Estimates, from a fitted model

Table. ML-estimated fundamental band gap [eV].
K2Na0.3Ag0.7MoF6 = 3.20
Gd0.9Y0.1VO4 = 3.73
Eu2H3I = 2.03
Ba1.6723Sr0.0517H2.447Br = 3.16
K2Nb4Se4O19 = 3.61
BaTb2H8Os = 1.82
Tl4SnSe3 = 0.35
K4Mg3Si3Ag6S14 = 3.05
HgZnTe2 = 0.66
Co0.8Fe0.2As3 = 0.29
Cu3Zn2In3S8 = 1.82
BN0.99C0.01 = 6.06
NaGe2.9Sn0.1P3 [Pmc2_1] = 2.03
GaP0.966Sb0.034 = 2.14
Sb1.65Ag0.35S3 = 1.50
Sb3Se2NO11 = 3.72